These calculated values have been blurred a little, so none is exact.

The approximate r²SCAN interfacial segregation energy relative to bulk In0.5Al0.5As for S in place of As or P at the interface of In0.5Al0.5As on InP(001) (0.72×10¹⁴ per cm²) is about -0.04 eV.
For the interfacial segregation energy relative to bulk Si0.75Ge0.25 for Ga_Ge or Ga_Si at the Si0.75Ge0.25/Si(001) interface (1.69×10¹⁴/cm²) (remark: the alloy is an ordered stand-in), the approximate r²SCAN value is about 0.0 eV.
The entry for Mg incorporated on Al or Ga sites at the Al0.25Ga0.75As/GaAs(001) heterojunction interface (0.78×10¹⁴/cm²) records the approximate r²SCAN interfacial segregation energy relative to bulk GaAs as -0.1 eV.
The approximate r²SCAN interfacial segregation energy (Si bulk reference) for Cu as an interstitial at the interface of Si0.75Ge0.25 on Si(110) (0.6×10¹⁴ per cm²) (remark: the alloy is an ordered stand-in) is 0.0 eV.
Result for Al_Ge or Al_Si at the Ge/Si(110) interface (1.59×10¹⁴/cm²), approximate HSE level, interfacial segregation energy (Ge bulk reference): 0.01 eV.
In this work, the interfacial segregation energy (Si bulk reference) for C_Ge or C_Si at the Si0.75Ge0.25/Si(110) interface (1.19×10¹⁴/cm²) (remark: the alloy is an ordered stand-in) at the approximate r²SCAN level is about 0.01 eV.
Using approximate r²SCAN, we find that the interfacial segregation energy relative to bulk In0.5Ga0.5As for Si replacing Al, Ga or In at the interface of In0.5Al0.5As grown on (001) In0.5Ga0.5As (0.72×10¹⁴/cm²) is 0.11 eV.
Within the approximate r²SCAN approximation, the interfacial segregation energy relative to bulk GaN for Al0.25Ga0.75N on GaN(0001) with Cu incorporated interstitially at the interface (2.85×10¹⁴/cm²) takes the value -0.1 eV.
Property: interfacial segregation energy (Si bulk reference); system: substitutional Sb on the Si site at the GaP/Si(001) interface (0.84×10¹⁴/cm²); approximate r²SCAN value: -0.03 eV.
Using approximate r²SCAN, we find that the interfacial segregation energy relative to bulk GaAs for Cd incorporated on Al or Ga sites at the AlAs/GaAs(001) heterojunction interface (0.78×10¹⁴/cm²) is about 0.08 eV.
For the interfacial segregation energy (Ge bulk reference) of Sb in place of Ge at the interface of GaAs on Ge(001) (0.78×10¹⁴ per cm²), approximate r²SCAN yields 0.0 eV.
The interfacial segregation energy relative to bulk In0.25Ga0.75As for F as an interstitial at the interface of In0.25Ga0.75As on GaAs(001) (1.56×10¹⁴ per cm²), according to approximate r²SCAN, is about -0.01 eV.
The table lists the approximate r²SCAN interfacial segregation energy relative to bulk Si0.25Ge0.75 for the Ge/Si0.25Ge0.75(001) heterojunction with an interfacial Ge or Si atom replaced by C (1.59×10¹⁴/cm²) (remark: the alloy is an ordered stand-in) as 0.0 eV.
The table lists the approximate r²SCAN interfacial segregation energy (Ge bulk reference) for Bi in place of Ge at the interface of GaAs on Ge(110) (1.46×10¹⁴ per cm²) as -0.10 eV.
With the approximate r²SCAN functional, the interfacial segregation energy (Si bulk reference) for Te in place of Ge or Si at the interface of Ge on Si(001) (1.69×10¹⁴ per cm²) works out to -0.02 eV.
For substitutional N on the Si site at the GaP/Si(001) interface (1.69×10¹⁴/cm²) (remark: another sort of site lies lower), approximate r²SCAN gives the interfacial segregation energy (Si bulk reference) as -0.52 eV.
